Throughout this document, values are a machine-learned model's estimates of what the named functional would produce, not calculations or measurements. Some random noise has been added.

For the binding energy of the added interstitial of a single niobium interstitial attached to a complex of one vacancy and one In on adjoining lattice sites in diamond cubic silicon (remark: all defects neutral), estimated HSE06 yields 2.20 eV.
We report the estimated r2SCAN energy of segregation (dopant at the optimal interface site minus dopant in the semiconductor) for the Al_Si substitutional defect at the boundary between Si(001) and a film of BaSi (relaxed from COD 2311051) (remark: an idealized interface) as -1.04 eV.
The estimated r2SCAN functional places the segregation energy for one ruthenium atom in an interstitial position located at the Si(110)/Mo<sub>3</sub>Si boundary (remark: an idealized interface) at -2.5 eV.
As for a layer of Sb(0001) on a substrate of Mo-ended Mo<sub>3</sub>Si(001) with 7.4 atoms/nm² of boron sandwiched between them (remark: this method has passed no lab check, and failed one on pairs that react), the film-substrate work of separation (including relaxation, with the impurity remaining on the surface where it is more stable) with estimated r2SCAN+rVV10 comes out at 1.6 J/m^2.
The relaxed separation work (lower of the values for leaving the impurity on the film or on the substrate) that estimated r2SCAN+rVV10 assigns to a layer of In(101) on a substrate of Nb-ended NbB<sub>2</sub>(0001) with 1.1e15 atoms/cm² of sulfur sandwiched between them (remark: this method has passed no lab check, and failed one on pairs that react) is 0.7 J/m^2.
Our estimated HSE06 estimate of the incremental binding energy (separate cluster and interstitial minus the combined complex, all neutral) for the defect in α-Ge made by adding an interstitial titanium atom to a vacancy decorated with one Se on adjacent substitutional sites is about 2.68 eV.
The predicted pairing energy (neutral pair from neutral constituents, isolated defects minus complex) for a defect pair of Ag incorporated on the Hf sublattice and a Ru interstitial defect in monoclinic HfO$_2$ (P2$_1$/c, #14), using estimated HSE06, is 5.7 eV.
The estimated r2SCAN+rVV10 result for the relaxed separation work (lower of the values for leaving the impurity on the film or on the substrate) of V(110) deposited over 0.31 ML of fluorine on Zr-ended Zr<sub>2</sub>SnC(0001) (remark: this method has passed no lab check, and failed one on pairs that react) is 2.2 J/m^2.
